Learned estimates of DFT results for real and hypothetical materials (not calculations)

amorphous Hf oxynitride with 55% N by ML-r2SCAN+rVV10 (remark: a learned potential made the glass) => density 10.18 g/cm³
interface between a-Ga0.7Ti0.3O1.65 and 4H-SiC by ML-r2SCAN with hybrid band edges (remark: a learned potential made the glass; this method failed a lab check) => electron barrier -0.07 eV
tantalum molybdenum nitride (Ta2MoN5) in No. 63 by ML-r²SCAN => formation energy -0.86 eV per atom
HgTa36Si17C18 in No. 187, (10-11) slab by ML-r²SCAN => surface energy 2.29 J/m²
BaCu2Se2(101)/BaSnO3(100) by ML-r2SCAN+rVV10 (remark: this method failed a lab check) => work of separation 1.33 J/m²
BaSnO3(100) with a CaHI(001) overlayer, fit 2 by ML-r2SCAN+rVV10 with HSE06 band edges => valence offset (film less substrate) -0.33 eV
Ti2Zn3Cd11Cu4Te20 in Cmcm, at 300 K by ML-r2SCAN+rVV10 => isotopically pure lattice thermal conductivity 1.45 W/(m K)
Pd6H6CuN8O4 in No. 14, (100) slab, from the bulk band edges by ML-HSE06 => ionization potential 5.46 eV
lanthanum bismuth selenide (La4Bi2Se9) in No. 62, (001) slab, from the bulk band edges by ML-HSE06 => ionization potential 5.22 eV
ω-Ti, single phosphorus impurity atom by ML-r²SCAN => heat of solution from its element -1.91 eV
Zr-Al compound Zr2Al3 in No. 43 by ML-r²SCAN => formation energy -0.56 eV per atom
Mg15BAsS15 in No. 160, Zn dopant on a B site by ML-r2SCAN+rVV10 with HSE06 band edges (remark: further charges may be stable) => transition level above valence band (0/-1) 1.02 eV